Estimates, from a fitted model

For each compound: ML-estimated thermal expansion coefficient α [10⁻⁶/K]; ML-estimated total thermal conductivity [W/(m K)]; ML-estimated Debye characteristic temperature [K]; ML-estimated bulk modulus K [GPa]; ML-estimated isotropic shear modulus [GPa]
CrGe<sub>4</sub>LiO<sub>16</sub>Sc<sub>4</sub> | 6.1 3.28 580 158 66
Mn<sub>0.6</sub>Be<sub>0.4</sub>O | 10.1 6.2 620 154 69
InTi2HO6 | 8.6 3.32 520 145 66
Cs<sub>3</sub>LiO<sub>8</sub>S<sub>2</sub> (P-3m1, trigonal) | 32.7 0.97 250 27.7 14.0
Ca0.25Y0.75 | 13.8 16.4 210 32.2 16.8
Co0.59Zn0.41O | 11.6 6.4 470 169 61
WI2O2 | 19.6 1.77 170 31.9 17.5
B7Sb2H9N2 | 22.9 2.95 270 13.6 9.4
Cr<sub>0.8</sub>Ru<sub>0.2</sub> | 9.2 15.4 500 210 99
Fe<sub>2</sub>Ru<sub>0.658</sub>C<sub>0.1965</sub>As<sub>0.0655</sub> | 9.5 8.7 400 191 82
Dy<sub>2</sub>Mn | 12.2 1.91 180 45.1 21.7
Cs<sub>3</sub>O<sub>9</sub>SbTa<sub>2</sub> | 16.7 1.25 270 57 30.7
As<sub>7</sub>Gd<sub>2</sub>Ni<sub>12</sub> | 13.1 4.83 330 143 57
LaCr<sub>0.8</sub>Mg<sub>0.2</sub>O<sub>3</sub> | 8.8 3.41 520 177 96
AsHNi<sub>2</sub>O<sub>5</sub> | 10.1 4.99 450 94 46.9
AgO<sub>5</sub>SiTa (C2/c, monoclinic) | 5.8 1.74 370 114 51
Sm<sub>2.9</sub>Cd<sub>0.1</sub>GaO<sub>6</sub> | 9.5 2.71 400 143 59
CdMgN<sub>4</sub>S<sub>2</sub>W | 11.5 2.81 260 45.2 20.5
O<sub>4</sub>Pt<sub>2</sub>Si (R-3, rhombohedral) | 6.1 12.9 380 206 73
NdNO | 11.6 3.90 390 142 63
CGe | 3.4 536 740 198 164
Ni0.12Zn0.88O | 5.8 11.4 420 146 45.3
Bi<sub>2</sub>O<sub>4</sub>S | 13.0 1.26 230 43.1 23.8
Cu2Os2O7 | 5.6 6.2 400 182 71
CsGeLaSe<sub>4</sub> | 19.0 0.73 160 19.5 11.1
In0.934Ga0.08Au0.172Pd0.812 | 17.0 32.2 220 112 32.9
In<sub>1.8765</sub>As<sub>0.2085</sub>S<sub>3</sub> | 14.0 1.26 240 48.5 20.5
CuNd2Si2O8 | 7.2 3.22 440 115 50
Zn0.3Cu1.7 | 16.7 243 340 132 48.5
C<sub>13</sub>N<sub>2</sub> | 8.3 86 900 108 96
Zn<sub>0.92</sub>Au<sub>0.08</sub> | 22.9 60 280 85 36.3
O<sub>29</sub>Ta<sub>12</sub> (Cmcm, orthorhombic) | 2.8 4.92 380 147 78